ML-r²SCAN+rVV10 gives the CrB-type TaB(010)/cubic PbTe(100) interface (remark: this method failed a lab check) a work of separation of 2.62 J/m².
ML-RPBE predicts that the (110) face of BeRaGe2As4 (I-4, tetragonal) has an E_ads of CO (RPBE) of -0.50 eV.
ML-r²SCAN+rVV10 gives bilayer GeAs2 (remark: this method failed a lab check) a work of separation of 0.319 J/m².
ML-r²SCAN+D3 gives non-crystalline As18Ga8Ge51Se23 (remark: a learned potential made the glass) a predicted band gap Eg excluding band-tail states of 1.33 eV.
ML-r2SCAN predicts that a dilute Sr impurity in Cr (Im-3m, cubic) has an enthalpy of solution from the pure element of 5.48 eV.
ML-r²SCAN+U+rVV10 predicts that the manganese vanadium oxide Mn5VO12 (C2/m, monoclinic) has a conduction-band effective mass of 2.63 m0.
ML-HSE06 gives CdRe3Si2H18Rh3 (P3) a predicted band gap Eg of 1.22 eV.
ML-HSE06 + spin-orbit coupling gives the ZnxCd1−xSe (x = 0.25)/GaSb heterojunction (substrate: GaSb(110)) (remark: this method failed a lab check) a conduction band offset ΔEc (positive if lower in Zn0.25Cd0.75Se) of 0.65 eV.